Estimates, from a fitted model

Table. ML-estimated volume per atom [Å³].
H2RuC2O6 [C2/c] 10.75
Na2TiGe4O11 12.46
K3Ca3GaP4 27.2
BaPdMoO6 14.83
EuSe3Br 27.7
Na2Sn2HgS6 26.0
BeKPdSi 21.0
Li2Fe3Nb3O12 [C2/c] 10.95
Li2Sn0.94Hf0.06H10O8 8.14
CoSeRh 14.45
Ca3GeO4F2 [Pnma] 13.62
CeGeO4 12.67
Sr3GdRu2O9 13.51
AgC5O2H8Mn2 [P2_1/c] 10.15
GdCo2B2C 10.98
Cd3Cl7 25.4
LiTiBrSO5 14.38
NaHoSnWO6 13.22
MgCo3O6 9.99
HoCu13Si3S16 17.73
Mg0.9Ba0.1O 10.64
C7INCl6F2 [P2_1/c] 19.79
C6H5BrMoO2 12.59
Ta4Al43Te6 19.33
Ba4Sm2Sr2O9 18.51
Ga4Re2O13 [P-1] 10.54
Br6Cs2Se 34.1
BaPO(AsO4) 15.41
HoAgSe2 24.7
SrMgBiRuO6 12.56
Te3Ge5 25.6
Ag6W3Se4O20 13.97